# Learned estimates of DFT results for known or invented materials (not calculations)

| formula | space group | functional | predicted band gap [eV] |
|---|---|---|---|
| orthorhombic GdO₂Hf | Pmn2₁ | ML-r2SCAN | 0.00 |
| orthorhombic CuMgO₃ | Imm2 | ML-r2SCAN | 0.00 |